ML-HSE06 on a learned potential's paths gives migration of the C interstitial in Ta$_9$H$_{16}$PtC$_9$N$_4$ [P3m1, no. 156] (ion charge: 2, path: the easiest) a migration energy of 1.18 eV.
ML-r²SCAN+rVV10 with HSE06 band edges gives 1L-SnO supported on ZrSiSe (remark: this method failed a lab check) a Schottky barrier Φ$_n$ of 2.33 eV.
ML-r²SCAN+rVV10 gives the (01$\bar{1}$2) surface of SrAl$_2$Sb$_2$O$_7$ [R32, no. 155] a surface energy γ of 0.98 J m-2.
ML-r2SCAN predicts that crystalline Mo3TiN4 on amorphous HfSiO4 (remark: a learned potential made the glass) has an unrelaxed work of separation of 1.16 J m-2.